Surrogate-model predictions

Task: estimate the surrogate r²SCAN+rVV10 result for Fm-3m Ir(111) on Pm-3m NbIr3(110).
Answer: work of separation 5 J/m²

Task: estimate the surrogate r²SCAN+rVV10 result for Im-3m Fe(100) on Cmcm ScGe(111).
Answer: work of separation 3.12 J/m²

Task: estimate the surrogate r²SCAN+rVV10 result for TiN(100) deposited on LiBr(100) (remark: this method failed a lab check: work of separation).
Answer: work of separation 0.39 J/m²

Q: What does surrogate r²SCAN+rVV10 give for V$_2$C(111) deposited on InNbO$_4$(11$\bar{1}$) (remark: this method failed a lab check: work of separation)?
A: The work of separation is 2.9 J/m².

Task: estimate the surrogate r²SCAN+rVV10 result for Cu$_2$ZnSnS$_4$(001) deposited on LiOH(001).
Answer: work of separation 0.53 J/m²

Task: estimate the surrogate r²SCAN+rVV10 result for TbMg(110) deposited on NaCl(100) (remark: this method failed a lab check: work of separation).
Answer: work of separation 0.34 J/m²

Q: What does surrogate r²SCAN+rVV10 give for Pbcn Mo2C(101) on I4/mcm Mo5Si3(110)?
A: The work of separation is 4.24 J/m².

Task: estimate the surrogate r²SCAN+rVV10 result for BaZnO$_2$(10$\bar{1}$0) deposited on BaSiO$_3$(001).
Answer: work of separation 1.07 J/m²

Q: What does surrogate r²SCAN+rVV10 give for Im-3m Nb(110) on I4/m Nb5Se4(110)?
A: The work of separation is 2.84 J/m².

Q: What does surrogate r²SCAN+rVV10 give for Pr$_2$O$_2$S(0001) deposited on Hf$_2$N$_2$S(01$\bar{1}$1)?
A: The work of separation is 1.15 J/m².

Q: What does surrogate r²SCAN+rVV10 give for K(100) deposited on Pt$_2$Si$_3$(10$\bar{1}$0)?
A: The work of separation is 1.24 J/m².

Task: estimate the surrogate r²SCAN+rVV10 result for Ag(111) deposited on hexagonal Si$_3$N$_4$(10$\bar{1}$0) (remark: this method failed a lab check: work of separation).
Answer: work of separation 1.57 J/m²

Q: What does surrogate r²SCAN+rVV10 give for P63/mmc Zr3Al3C5(0001) on Fm-3m Co2MnSi(111)?
A: The work of separation is 3.42 J/m².

Q: What does surrogate r²SCAN+rVV10 give for P-6m2 NbN(10-11) on P63/mmc Hf(10-10)?
A: The work of separation is 4.03 J/m².

Task: estimate the surrogate r²SCAN+rVV10 result for Pm-3m Pd3Sn(110) on Fm-3m Ac(111).
Answer: work of separation 3.38 J/m²

Task: estimate the surrogate r²SCAN+rVV10 result for BaCeO$_3$(010) deposited on AlSb(100).
Answer: work of separation 1.74 J/m²